Estimates from a network trained on simulations for materials that may not exist.

With ML-HSE06+SOC, we obtain for the interface of Al<sub>0.0625</sub>Ga<sub>0.9375</sub>As with In<sub>0.4375</sub>Al<sub>0.1875</sub>Ga<sub>0.375</sub>As on GaP(001) (remark: this method failed a lab check) a conduction band lineup (second layer measured from the first layer) of -0.4 eV.
With ML-DD-RSH-CAM, we obtain for substitutional Si on the Al site (SiAl) in Al<sub>4</sub>Ba<sub>3</sub>O<sub>9</sub> (P-1) (remark: further charges may be stable) an ε(+/0) − E<sub>v</sub> of 6.9 eV.
With ML-DFT-PBEsol, we obtain for Ru<sub>2</sub>Al<sub>4</sub>Nd<sub>3</sub>Ge<sub>2</sub> (Immm) an electron-phonon resistivity at 300 K of 65 micro-ohm cm.
With ML-r2SCAN+rVV10, we obtain for Os(0001) on MoSi2(110) (molybdenum disilicide structure) (remark: this method failed a lab check) a work of separation (WoS) of 5.1 J m-2.